# Properties predicted by machine learning for known or invented materials

[ML-r2SCAN, quasi-harmonic to first order] rhombohedral Y8Ta3MnBi4B4 (space group R3m): αV/3 at 300 K (r2SCAN) = 9 10⁻⁶/K
[ML-r2SCAN, quasi-harmonic to first order] ZrScO (space group Cmmm): αV/3 at 300 K (r2SCAN) = 8 10⁻⁶/K